Surrogate-model predictions

formula  space group  case  functional  remark  result
gallium arsenide GaAs  -  (Te_{As} + W_{Ga}) complex  ML-estimated HSE06  -  pairing energy for (Te_{As}-W_{Ga}) (q = +2) from Te_{As} (q = +1) + W_{Ga} (q = +1) (positive if bound) -0.07 eV
aluminum nitride AlN  -  (V_{Al} + N_{i}) complex  ML-HSE06  -  pairing energy for Fermi energy at the valence band edge (positive if bound) 3.41 eV
ferroelectric orthorhombic HfO2  -  (K_{Hf} + H_{i}) complex  surrogate HSE06  shallow levels aren't counted  (2+/+) charge transition level above the VBM 0.84 eV
SiC  P6_3mc  diffusion of interstitial iodine, 4H, triply positive  ML-estimated HSE06  -  migration barrier 2.94 eV
wurtzite GaN  P63mc  Zn on Ga's site next to Zr on Ga's site  ML-HSE06  -  pairing energy for neutral defects (positive if bound) 3.43 eV
zirconium oxide ZrO2  P2_1/c  diffusion of interstitial molybdenum, monoclinic, net charge 0  ML-r²SCAN  -  migration barrier 2.75 eV
h-BN  -  (O_{N} + Mn_{i}) complex  ML-estimated HSE06  -  pairing energy for (O_{N}-Mn_{i}) (q = -2) from O_{N} (q = -1) + Mn_{i} (q = -1) (positive if bound) 1.55 eV
In2O3  Ia-3  W migration by the interstitial mechanism, bixbyite, charge +6  ML-predicted r²SCAN  -  migration barrier 1.79 eV
alpha-Al2O3  -  (Mg_{Al} + Mg_{Al}) complex  estimated HSE06  -  pairing energy for (Mg_{Al}-Mg_{Al}) (q = -2) from Mg_{Al} (q = -1) + Mg_{Al} (q = -1) (positive if bound) -0.51 eV
indium phosphide InP  -  (F_{P} + Cu_{i}) complex  estimated HSE06  -  pairing energy for (F_{P}-Cu_{i}) (q = 0) from F_{P} (q = 0) + Cu_{i} (q = +1) + e⁻ (positive if bound) 0.62 eV
beta-Si3N4  P63/m  Li on Si's site next to Te on N's site  estimated HSE06  -  pairing energy for (Li_{Si}-Te_{N}) (q = 0) from Li_{Si} (q = -1) + Te_{N} (q = +1) (positive if bound) 4.11 eV
diamond-cubic Ge  Fd-3m  N on Ge's site next to interstitial F  ML-HSE06  shallow levels aren't counted  (0/2−) charge transition level above the VBM 0.75 eV